formula; functional; remark; Young's modulus [GPa]
amorphous Si77Bi14B9 oxynitride with 33% N; ML-r²SCAN+rVV10; a learned potential made the glass; 96
amorphous Zn0.5Ga0.34Sn0.16O1.33; ML-r²SCAN+rVV10; a learned potential made the glass; 106
amorphous Zr65C35 oxide; ML-r²SCAN+rVV10; a learned potential made the glass; 103
amorphous W54Zr24Si22 oxide; ML-r²SCAN+rVV10; a learned potential made the glass; 47.4
amorphous Hf46Y30Al24 oxide; ML-r²SCAN+rVV10; a learned potential made the glass; 137
amorphous N53B36Al11 oxynitride with 44% N; ML-r²SCAN+rVV10; a learned potential made the glass; 58
amorphous B57Ge43 oxide; ML-r²SCAN+rVV10; a learned potential made the glass; 32.8
amorphous Al0.54Sc0.26Zr0.18Si0.02O1.6; ML-r²SCAN+rVV10; a learned potential made the glass; 141
amorphous C0.67Si0.33 (density 2.252 g/cm³); ML-r²SCAN+rVV10; a learned potential made the glass; 176
amorphous Si–N–H (49 at.% Si, 39 at.% N and 12 at.% H, density 2.165 g/cm³); ML-r²SCAN+rVV10; a learned potential made the glass; 114
P13Sc26Zr61 glass; ML-r2SCAN; "a learned potential made the glass; the modulus is about 15% above a fully relaxed glass's"; 81
amorphous In0.45Ga0.26Zn0.15Ge0.14O1.495; ML-r²SCAN+rVV10; a learned potential made the glass; 102
amorphous Sn0.62Si0.28Ge0.1O2; ML-r²SCAN+rVV10; a learned potential made the glass; 91
amorphous Si0.65P0.16Zr0.11Y0.08O2.04; ML-r²SCAN+rVV10; a learned potential made the glass; 65
B17Fe75Hf8 glass; ML-r2SCAN; "a learned potential made the glass; the modulus is about 15% above a fully relaxed glass's"; 157
B13Fe68W19 glass; ML-r2SCAN; "a learned potential made the glass; the modulus is about 15% above a fully relaxed glass's"; 174